Neural-network predictions for known or invented materials (not calculations)

When migration of the Ne vacancy in neon in Fm-3m (path: the easiest) is calculated with ML-HSE06 on a learned potential's paths, the migration barrier is 0.07 eV.

We ran ML-DFT-HSE06 on NaTaSiO5(010) in C2/c (from the bulk band edges) and found that its ionization potential is 8.02 eV.

We ran ML-DD-RSH-CAM on a N vacancy defect (Va_N) in LiGa2VN4 in Pmn21 (remark: further charges may be stable) and found that its transition level above valence band (0/-1) is 2.98 eV.

We ran ML-HSE06 with spin–orbit coupling on a Ge0.21875Si0.78125/germanium heterostructure, strained to Si (110) (remark: this method failed a lab check) and found that its electron barrier from the first layer into the second is 0.09 eV.

When MgSnAsV in Imm2 is calculated with ML-HSEsol, the static permittivity is 25.4.

We ran ML-r²SCAN+rVV10 on amorphous 53Lu2O3–47Al2O3 (mol%) (remark: a learned potential made the glass) and found that its formation energy is -3.52 eV/atom.

We ran ML-r²SCAN+U+rVV10 on NpVCl6 in P-31c and found that its hole mass is 18.7 m_e.

When Ba2HfS4(110) covered by silicon carbide (110) [F-43m] is calculated with ML-r²SCAN+rVV10 with HSE06 band edges, the valence offset (film less substrate) is 0.25 eV.